These calculated values have been blurred a little, so none is exact

α-quartz SiO2, C on O's site next to F on O's site; approximate HSE06 (remark: the host may rearrange around C_O–F_O(+3); C_O–F_O(+3) may not be converged; C_O–F_O(+1) has rearranged away from the named sites); +3/+1 thermodynamic level (from VBM): 1.21 eV
wurtzite GaN (P63mc), Si_Ga-V_Ga complex; approximate HSE06; ε(0/-1) above the valence band maximum: 1.09 eV
monoclinic HfO2 (P21/c), Ba_Hf-La_Hf complex; approximate HSE06; binding energy with the Fermi level at the conduction band's bottom: -0.37 eV
WSe2, mobile interstitial K with charge +1, bulk 2H; approximate HSE06 (remark: r2SCAN's barrier changed by -0.31 eV from the smaller supercell to the larger, so it may not be converged in the cell's size); activation energy for migration (within the (0 0 1) plane): 1.26 eV
Hf0.5Zr0.5O2 in hafnia's polar orthorhombic form, with Hf and Zr in alternate (001) planes, Al on Hf's site next to F on O's site; approximate HSE06; binding energy (positive if they attract) (Al_Hf(-1) + F_O(0) → Al_Hf–F_O(-1)): 0.19 eV
diamond-cubic Ge (Fd-3m), Bi substituting for Ge adjacent to one P atom in place of a host Ge atom; approximate HSE06; binding energy when E_F lies at mid-gap: 0.01 eV
4H-silicon carbide (P6$_{3}$mc), substitutional F on the C site next to substitutional vanadium on the Si site; approximate HSE; E$_{b}$ (positive = bound) for neutral pair from neutral constituents: 2.47 eV
β-Si3N4, C on Si's site; approximate HSE06 (remark: C_Si(-4) can rearrange into a lower defect; some electrons of C_Si(-4) may be the host's own; C_Si(-4) may not be converged); energy of the -2/-4 transition above the valence band top: 5.51 eV